Machine-learning estimates, not calculations

Q: What does ML-HSE06 give for the F_C substitutional defect and an interstitial Co atom on neighbouring sites in 4H-SiC (P63mc) (remark: shallow levels aren't counted)?
A: The E(+4/+3) − E_VBM is 0.12 eV.

Task: estimate the surrogate HSE06 result for one Ga atom in place of a host Si atom paired with Li at a site normally held by Si at nearest-neighbour distance in α-quartz SiO2 (remark: shallow levels aren't counted).
Answer: -3/-4 thermodynamic level (from VBM) 5.36 eV

Q: What does surrogate HSE06 give for carbon at an oxygen site next to tungsten substituting for hafnium in monoclinic HfO2?
A: The neutral complex dissociation energy is 3.41 eV.

Q: What does ML-predicted HSE06 give for the 1NN complex of the Fe_i defect with a single Sr atom replacing Al in corundum (Al2O3)?
A: The energy gain upon Sr_Al(-1) + Fe_i(+1) → Sr_Al–Fe_i(0) is 0.68 eV.

Task: estimate the ML-HSE06 result for a single C atom replacing Ga paired with one Y atom in place of a host Ga atom at nearest-neighbour distance in wurtzite GaN (P63mc).
Answer: binding energy of the +2 complex 0.79 eV

Q: What does surrogate HSE06 give for substitutional O on the Zr site directly beside one Na atom in place of a host Zr atom in monoclinic ZrO2 (remark: shallow levels aren't counted)?
A: The -3/-4 thermodynamic level (from VBM) is 3.87 eV.

Task: estimate the estimated HSE06 result for Mo on the Ga sublattice in the first coordination shell of a single Li interstitial in β-Ga2O3 (C2/m).
Answer: binding energy associated with Mo_Ga(+2) + Li_i(+1) → Mo_Ga–Li_i(+3) -0.71 eV

Task: estimate the ML-predicted HSE06 result for one Ta atom in place of a host Mo atom immediately neighbouring the Ta-on-Mo substitution in 2H-MoS2 (P63/mmc).
Answer: binding energy of the complex formed via Ta_Mo(-1) + Ta_Mo(-1) + h⁺ → Ta_Mo–Ta_Mo(-1) -0.18 eV